Estimated by a model fitted to DFT

formula & symmetry & case & theory & remark & transition level above valence band (-1/-2) [eV] \\
\hline
monoclinic hafnium dioxide & P2₁/c, #14 & Fe_Hf-S_O associate & ML-HSE06 & shallow levels aren't counted & 3.39 \\